Estimates, from a fitted model

# ML-estimated fundamental band gap [electron volts]; ML-estimated modulus of rigidity [GPa]; ML-estimated melting temperature [kelvins]; ML-estimated static dielectric constant ε_s; ML-estimated average volume per atom [Å³]
MnPbO3 = 1.64, 54, 1400, 69, 12.13
Cs2CuCl1.9Br2.1 = 1.90, 5.7, 670, 5.9, 34.0
Al0.8In0.2P = 2.41, 44.0, 1900, 10.2, 21.4
AlClS4Sr3 = 4.18, 26.4, 1700, 11.3, 24.5
TlAg0.4Rb0.6O2 = 1.74, 22.9, 1100, 11.9, 17.23
Ag3SBr0.33I0.67 = 1.00, 11.1, 920, 15.0, 23.0
GeCI = 2.40, 10.2, 670, 7.8, 28.7
GdCr0.88Mg0.12O3 = 3.37, 103, 2500, 20.6, 11.17
FeRuSb6 = 0.15, 53, 1100, 40.6, 23.1
Ag12Sb2Ru3O17 = 1.00, 27.2, 1100, 14.9, 13.35
TaClO2 = 3.74, 40.6, 1500, 29.8, 17.13
Sr0.05Ba2.95P3ClO10 [Pca21] = 6.93, 28.7, 1500, 8.2, 16.52
KLuO2 = 5.97, 60, 2200, 12.0, 15.29
RbPrS1.98Te0.02 = 3.45, 24.8, 1800, 11.2, 29.6
YbCu(VS3)2 = 0.52, 31.7, 1300, 18.8, 18.15
Tm0.5Y1.5SO2 = 4.49, 67, 2300, 13.4, 16.26